Estimates for ideal, clean interfaces

formula  theory  remark  result
orthorhombic BiTi<sub>8</sub>O<sub>7</sub>(010) with a cubic Ir(111) overlayer  ML-estimated r²SCAN+rVV10  -  interface separation energy 3.5 J m⁻²
rhombohedral HgIn(01-12) with a hexagonal Ti(0001) overlayer  ML-estimated r²SCAN+rVV10  -  interface separation energy 2.8 J m⁻²
rhombohedral YI<sub>3</sub>(0001) with a trigonal La<sub>2</sub>O<sub>3</sub>(0001) overlayer  ML-estimated r²SCAN+rVV10  -  interface separation energy 0.3 J m⁻²
Pd(111) on LaInO3(001) (orthorhombic perovskite structure)  ML-estimated r²SCAN+rVV10  this method failed a lab check: a work of adhesion's change between two substrates  work of interfacial separation per unit area 1.7 J m⁻²
tetragonal PrOBr(001) with a cubic Ag<sub>2</sub>O(100) overlayer  ML-estimated r²SCAN+rVV10  -  interface separation energy 0.6 J m⁻²
cubic CdTe(111)A with a bcc Cr(100) overlayer  ML-estimated r²SCAN+rVV10  this method failed a lab check: work of separation  interface separation energy 1.4 J m⁻²
cubic RuS<sub>2</sub>(100) with a cubic CoAl(100) overlayer  ML-estimated r²SCAN+rVV10  this method failed a lab check: work of separation  interface separation energy 3.4 J m⁻²
fcc Ac(110) with a monoclinic Nb<sub>2</sub>Se(100) overlayer  ML-estimated r²SCAN+rVV10  -  interface separation energy 1.6 J m⁻²